# A fitted model's guesses for possibly hypothetical materials

With ML-r2SCAN+rVV10, we obtain for Sr3As2 (space group Pnma) an estimated band gap E_g of 1.21 eV.